Estimated by a model fitted to DFT

a NbSe2(0001)/TaO2(110) stack was studied in surrogate r²SCAN+rVV10, where its separation work equals 0.57 J m-2.
Pnnm RuAs2(010) on R-3c LaAlO3(0001) was studied in surrogate r²SCAN+rVV10, where its separation work equals 1.11 J m-2.
Within surrogate r²SCAN+rVV10, a bcc W(100)/hexagonal CdS(11-20) stack (remark: this method failed a lab check: work of separation) is found to have a separation work of 2.52 J m-2.
Within surrogate r²SCAN+rVV10, a Cu6Sn5(001)/CsBr(110) stack (remark: this method failed a lab check: work of separation) is found to have a separation work of 0.5 J m-2.
Within surrogate r²SCAN+rVV10, Cmcm Hf3AlN(001) on Pbca PdS2(001) (remark: this method failed a lab check: work of separation) is found to have a separation work of 2.54 J m-2.
Within surrogate r²SCAN+rVV10, the TiN(001)–Ta2O5(111) (B-type pentoxide type) interface (remark: this method failed a lab check: a work of adhesion's change between two substrates) is found to have an ideal work of separation (W_sep) of 1.1 J m-2.
a SrGa4(103)/ThGe(100) stack was studied in surrogate r²SCAN+rVV10, where its separation work equals 1.5 J m-2.
Within surrogate r²SCAN+rVV10, P63/mmc NiAs(10-11) on F-43m BeS(111)A (remark: this method failed a lab check: work of separation) is found to have a separation work of 1.19 J m-2.
an Y3Ge5(010)/BaMoO3(100) stack was studied in surrogate r²SCAN+rVV10, where its separation work equals 2.06 J m-2.
P4/nmm Ta2Se(001) on Pm-3m HfRu(100) was studied in surrogate r²SCAN+rVV10, where its separation work equals 2.5 J m-2.
a ThSe(100)/CuS2(100) stack was studied in surrogate r²SCAN+rVV10, where its separation work equals 3.28 J m-2.
Within surrogate r²SCAN+rVV10, Fd-3m NdMg2(100) on Cmcm ZrGe2(010) is found to have a separation work of 2.65 J m-2.